ML-r²SCAN+rVV10 with HSE06 band edges predicts that a C-for-P substitution in ZnAlPS (Pmm2) (remark: further charges may be stable) has a transition level above valence band (0/-1) of 0.07 eV.
ML-r²SCAN+rVV10 predicts that amorphous 83.7ZnO–8.7Ta2O5–7.6SiO2 (mol%) (remark: a learned potential made the glass) has a formation energy of -2.06 eV/atom.
ML-r²SCAN+rVV10 with HSE06 band edges gives Tl(0001)/ZnGa2O4(001) an electron barrier of 0.70 eV.
ML-DFT-r2SCAN predicts that the Y6Co7(10-17) surface (R-3m) has an adsorption energy of H by r2SCAN of -0.99 eV.
ML-r²SCAN+rVV10 gives amorphous Ga19Si15Ge42S24 (remark: a learned potential made the glass) a density of 4.23 g/cm³.
ML-DFT-r2SCAN predicts that SrTe2 (Pnma) has a formation energy of -1.31 eV/atom.
ML-DFT-r2SCAN gives a neutral vacancy on the As sublattice in RbLi2As (Pmmn) (As-rich) a formation energy of 3.74 eV.
ML-DFT-r2SCAN gives Rb2NaPO4 (Pnma) a static dielectric constant of 6.8.